Machine-learning estimates, not calculations

GaN, P$_{N}$–Fe$_{i}$ center by estimated HSE => E$_{bind}$ (energy cost of separating the pair) for Fermi energy at mid-gap 0.22 eV